Output of a DFT surrogate for possibly hypothetical materials (not calculations).

* ZrSc2Si9 (P63), (10-10) surface: ML-RPBE adsorption energy of N by RPBE -0.83 eV
* amorphous Fe70Nb19Si11: ML-r²SCAN (remark: a learned potential made the glass) formation energy 0.02 eV/atom
* Zn0.1875Cd0.8125Se/Al0.25Ga0.75Sb on In0.6875Al0.3125Sb(001): ML-HSE06 + SOC (remark: this method failed a lab check) electron barrier from the first layer into the second 0.56 eV
* PtTe in contact with Si(111), with S segregated at the interface: ML-r2SCAN with HSE06 band edges (remark: this method failed a lab check) electron barrier 0.54 eV
* aluminum antimonide (P42/mnm): ML-r²SCAN (remark: without LO-TO splitting) highest zone-center phonon 339 cm-1
* cubic C(100)/orthorhombic RuAs2(010), lattice match 2: ML-r2SCAN+rVV10 (remark: this method failed a lab check) work of separation 2.87 J/m²
* Mn2HfSe4 (P-3m1): ML-r2SCAN+rVV10 predicted band gap 0.62 eV
* Tl2SiMoS6 (R3): ML-r2SCAN+rVV10 hole mass 1.07 m_e